Predictions of a model fitted to DFT for materials that may not exist (not first-principles results)

According to ML-HSE06+D3, rubidium hydride (RbH) in Fm3̄m has a predicted energy band gap of 4.01 eV.
According to ML-r2SCAN meta-GGA, the neutral point defect Vac(Ni) in Ba₂NiHfP₂ in P6̄m2 (Ni-rich) has a formation energy E_f of 0.58 eV.
At the ML-r2SCAN meta-GGA level, the (10-10) surface of TaRhGa in P-62m shows a vacuum work function of 4.59 eV.
At the ML-HSE06 hybrid DFT level, CsKMoP2O9 in Cc shows a predicted energy band gap of 3.87 eV.